Estimates from a network trained on simulations for possibly hypothetical materials (not first-principles results)

ML-hybrid DFT (HSE06) run on amorphous Ge34As12Sb18Se22Te14 (remark: a learned potential made the glass) finished: estimated E_g excluding tail states = 1.40 eV
ML-r2SCANh run on Ca1 Mg3 N4 Ti1 in P21/c (remark: without LO-TO splitting) finished: highest Γ-point phonon frequency = 803 cm^-1
ML-DFT-PBEsol run on Ag4 F3 S1 in P2/c finished: bulk modulus B = 67 GPa
ML-DFT (r2SCAN) run on IrV on top of HfO2 (remark: a learned potential made the glass; this method failed a lab check) finished: effective metal work function = 4.17 eV
ML-DFT (r2SCAN) run on Na1 O4 Rb1 Zn3 in Cm finished: conduction-band effective mass = 0.30 m_0
ML-r2SCAN with HSE06 band edges run on LaInO3 in Pnma, interstitial Li, in the growth that favours it most (remark: further charges may be stable) finished: formation energy for E_F in the middle of the band gap = 0.94 eV
ML-DFT (r2SCAN) run on B3 Mn1 O6 Rb1 in P-1 finished: static ε_r = 5.95
ML-r2SCAN+rVV10 run on Hg1 Te4 W2 in R-3m finished: hole effective mass = 0.83 m_0